tetragonal LiBS$_2$ (lithium metathioborate) (I$\bar{4}$2d, tetragonal) was studied in ML-r2SCANh, where its formation energy from the elements equals -0.93 eV per atom. PbTiO3/Ba0.5Sr0.5ZrO3 on LaAl0.75Ga0.25O3(001) was studied in an ML model of a dielectric-dependent hybrid + spin-orbit coupling (remark: this method failed a lab check), where its conduction band offset (Ba$_{0.5}$Sr$_{0.5}$ZrO$_3$ relative to PbTiO$_3$) equals 1.62 eV. Within ML-HSE06, amorphous Sb94Al6 oxide (remark: a learned potential made the glass) is found to have an estimated gap with tail states of 3.44 eV. amorphous Sb36Te46S18 was studied in ML-r2SCAN+rVV10 (remark: a learned potential made the glass), where its ΔE$_f$ equals -0.05 eV per atom.